Surrogate-model predictions

Calculations on a complex of a Cu atom occupying a Zr lattice site and a Hf atom occupying a Zr lattice site in monoclinic ZrO$_2$ (P2$_1$/c) with ML-predicted HSE yield a binding energy (positive if they attract) (Fermi level at the host's own trapped hole's level) of 0 eV.
Calculations on a complex of a F atom occupying an O lattice site and interstitial Mn in orthorhombic hafnium oxide (HfO$_2$) (Pca2$_1$) with surrogate HSE yield a binding energy (positive if they attract) (F_O(+1) + Mn_i(+2) → F_O–Mn_i(+3)) of -0.32 eV.
Calculations on a complex of a Se atom occupying a Si lattice site and interstitial Be in 4H-SiC with estimated HSE yield a binding energy (positive if they attract) (Se_Si(0) + Be_i(0) → Se_Si–Be_i(0)) of 1.03 eV.
With ML-HSE, we obtain for Al on Ga's site next to interstitial Cl in wurtzite GaN (P63mc) a binding energy (positive if they attract) (Al_Ga(0) + Cl_i(0) → Al_Ga–Cl_i(0)) of 0.29 eV.
With surrogate HSE, we obtain for a complex of an Al atom occupying a Si lattice site and a Sc atom occupying a Si lattice site in alpha-quartz SiO$_2$ (P3$_2$21) a binding energy (positive if they attract) (Al_Si(-1) + Sc_Si(-1) → Al_Si–Sc_Si(-2)) of -1.26 eV.
With estimated HSE, we obtain for a complex of an Ag atom occupying a Ga lattice site and a N atom occupying an O lattice site in β-Ga$_2$O$_3$ a binding energy (positive if they attract) (Ag_Ga(-1) + N_O(0) → Ag_Ga–N_O(-1)) of 0.78 eV.